Properties predicted by machine learning for known or invented materials:

When an interstitial N atom in O7 Sc2 Si2 (Fd-3m) is calculated with an ML model of the study of a defect (r2SCAN, against HSE06's band edges) (remark: further charges may be stable), the defect formation energy for a midgap Fermi level, minimized over the allowed atomic chemical potentials is 6.67 eV.
We ran ML-r2SCAN with HSE06 band edges on a La-on-Sr substitution in Ga1 O5 Sc1 Sr2 (Ima2) (at the allowed chemical potentials that minimize its formation energy) (remark: further charges may be stable) and found that its defect formation energy at mid-gap is -0.55 eV.
We ran ML-r2SCAN with HSE06 band edges on a Be vacancy in Be2 Ge1 O4 (C2/m) (at the allowed chemical potentials that minimize its formation energy) (remark: further charges may be stable) and found that its defect formation energy at mid-gap is 2.05 eV.
We ran ML-r2SCAN with HSE06 band edges on interstitial In in In2 O7 Ti2 (Fd-3m) (at the allowed chemical potentials that minimize its formation energy) (remark: further charges may be stable) and found that its defect formation energy at mid-gap is 0.54 eV.
When Mg on Ga's site in GaF3 (R-3c) (in the growth that favours it most) is calculated with ML-r2SCAN with HSE06 band edges (remark: further charges may be stable), the defect formation energy at mid-gap is -0.03 eV.
When a Ni-on-Mg substitution in ordered Mg0.2Cd0.8S (I-4) (at the allowed chemical potentials that minimize its formation energy) is calculated with ML-r2SCAN+rVV10 with HSE06 band edges (remark: further charges may be stable), the defect formation energy at mid-gap is 0.52 eV.
When an interstitial H atom in Ag1 As2 In3 Te2 (P-4m2) is calculated with an ML model of the study of a defect (r2SCAN+rVV10, against HSE06's band edges) (remark: further charges may be stable), the defect formation energy for a midgap Fermi level, minimized over the allowed atomic chemical potentials is 1.41 eV.
When a Sb-on-S substitution in Bi4 Cu4 S9 (Pnma) (at the allowed chemical potentials that minimize its formation energy) is calculated with ML-r2SCAN with HSE06 band edges (remark: further charges may be stable), the defect formation energy at mid-gap is 1.20 eV.